* BaIn$_6$NiSn$_2$Au [Cmcm]: ML-r2SCAN meta-GGA average volume per atom 25.9 A^3/atom
* La$_2$Zn$_5$Sn intermetallic [Cmcm]: ML-r²SCAN+rVV10 average volume per atom 21.4 A^3/atom
* In$_2$TeS$_2$ [R$\bar{3}$m]: ML-HSE06+D3 average volume per atom 24.1 A^3/atom
* barium iron cobalt oxide Ba$_8$FeCoO$_{11}$ [Pmmn]: ML-r2SCAN meta-GGA average volume per atom 18.5 A^3/atom
* CaIn3Ge4 [C2/m]: ML-r²SCAN+rVV10 average volume per atom 24.2 A^3/atom
* NiPd3Si4 [P21/m]: ML-r2SCAN meta-GGA average volume per atom 14.1 A^3/atom
* MnZn$_4$Ag$_{16}$Pd$_{12}$ intermetallic [Pm]: ML-revTPSS average volume per atom 15.7 A^3/atom
* YAu$_2$ZnGa intermetallic [I$\bar{4}$m2]: ML-r2SCAN meta-GGA average volume per atom 19.7 A^3/atom
* AsCO3 [P1]: ML-r²SCAN+U+rVV10 average volume per atom 13.7 A^3/atom
* Te$_4$WC$_2$O$_4$ [Fd$\bar{3}$m]: ML-r2SCAN meta-GGA average volume per atom 23.8 A^3/atom
* Nb3V4Sn2 [P-3m1]: ML-r2SCAN meta-GGA average volume per atom 17.0 A^3/atom
* YSi$_2$Ga$_3$ [P2$_1$/c]: ML-r2SCAN meta-GGA average volume per atom 19.6 A^3/atom